Compound  Space group  Theory  Bulk modulus [GPa]
Ti2N2Te  P63/mmc  ML-r2SCAN  146